Machine-learning estimates, not calculations

As on N's site next to interstitial H in bulk hexagonal BN was studied in estimated HSE06, where its fixed-charge binding energy for As_N(0) + H_i(0) → As_N–H_i(0) equals 1.44 eV. The Mg_Sr substitutional defect immediately neighbouring S occupying one O site in tetragonal SrTiO3 was studied in ML-predicted HSE06 (remark: shallow levels aren't counted), where its (+2/0) level measured from the valence band maximum equals 1.6 eV. Within ML-HSE06, a vacancy of Zr next to interstitial Ni in monoclinic ZrO2 is found to have a complex binding energy, v_Zr(-4) + Ni_i(+1) → v_Zr–Ni_i(-3) of 2.95 eV. Within surrogate r2SCAN, N_Ta–V_Ta pair in bcc Ta is found to have a long-range migration barrier of 1.34 eV. Within ML-HSE06, a Fe interstitial beside Zr substituting for Ga in β-Ga2O3 (space group C2/m) (remark: shallow levels aren't counted) is found to have a +3/+2 thermodynamic level (from VBM) of 1.72 eV. An interstitial Mn atom adjacent to an empty N lattice site in β-Si3N4 was studied in ML-HSE06 (remark: shallow levels aren't counted), where its transition level above valence band (-1/-2) equals 4.82 eV. Mg on Ga's site next to Mn on Ga's site in InGaZnO4 (space group P2/m) (an ordered alloy) was studied in ML-HSE06 (remark: shallow levels aren't counted), where its transition level below conduction band (0/-1) equals 1.4 eV. Within ML-predicted r2SCAN, the interstitial N atom in charge state -3 in fluorite CaF2 is found to have a rate-limiting migration barrier of 1.33 eV. Migration of interstitial Zr in WS2 (space group P63/mmc) (bulk 2H, charge +4) was studied in ML-estimated r2SCAN, where its diffusion barrier equals 1.64 eV. Within ML-r2SCAN, Ni substituting Si and migrating via a Si vacancy in CoSi2 (fluorite-type) is found to have a kinetic barrier to long-range diffusion of 1.74 eV. La substituting for Ga paired with Te in place of one As atom in zinc-blende GaAs was studied in estimated HSE06, where its E_B (neutral) equals 0.05 eV. Within ML-HSE06, F substituting for C paired with F replacing a C atom in 4H-SiC (remark: shallow levels aren't counted) is found to have a +2/0 level relative to the VBM of 2.15 eV. Re migration by the interstitial mechanism in LaAlO3 (space group R-3c) (rhombohedral, charge 0) was studied in ML-r2SCAN, where its migration barrier equals 1.66 eV. Within ML-predicted HSE06, Ca on Si's site next to interstitial Na in α-quartz SiO2 (remark: shallow levels aren't counted) is found to have a ε(+1/0) above the valence band maximum of 1.57 eV. Within ML-estimated HSE06, the first-neighbour pair formed by one B atom in place of a host C atom and Ga at a site normally held by C in C (space group Fd-3m) is found to have a complex binding energy with E_F at mid-gap of -1.44 eV. Within ML-predicted HSE06, a complex of a Fe_Al substitution and Sn at an Al site in wurtzite AlN (space group P63mc) is found to have a neutral binding energy of 1.95 eV. Within estimated HSE06, gallium at a tungsten site next to germanium on the tungsten site in 2H-WSe2 (space group P63/mmc) is found to have a Fermi-level-dependent binding energy at mid-gap of -0.27 eV. Within ML-predicted HSE06, Mn substituting for Hf next to C on the O sublattice in HfO2 (space group Pca21) (remark: shallow levels aren't counted) is found to have a E(0/-1) − E_VBM of 3.62 eV. Within ML-HSE, vanadium at an interstitial site neighboring F at an interstitial site in anatase TiO2 (space group No. 141) (remark: shallow levels aren't counted) is found to have a transition level above valence band (+2/+1) of 2.7 eV. Within estimated HSE06, the first-neighbour pair formed by Al on the Mg sublattice and substitutional Fe on the Mg site in rock-salt MgO is found to have an energy gain upon Al_Mg(+1) + Fe_Mg(+1) → Al_Mg–Fe_Mg(+2) of -0.38 eV. A vacant Ge site next to a C_i interstitial in quartz-type GeO2 was studied in ML-HSE06, where its binding energy, neutral complex from neutral partners equals 6.57 eV. A complex of the C_Zn substitutional defect and an interstitial Be atom at nearest-neighbour separation in zinc-blende ZnS was studied in ML-predicted HSE06, where its binding energy (attraction positive) for C_Zn(0) + Be_i(0) → C_Zn–Be_i(0) equals 3.13 eV. Within ML-estimated HSE06, As replacing a S atom next to substitutional C on the Mo sublattice in 2H-MoS2 (space group P63/mmc) is found to have a binding energy (positive if they attract) (As_S(0) + C_Mo(0) + h⁺ → As_S–C_Mo(+1)) of 1.15 eV. N on Ge's site next to interstitial Li in germanium was studied in surrogate HSE06, where its binding energy when E_F lies at mid-gap equals 0.98 eV.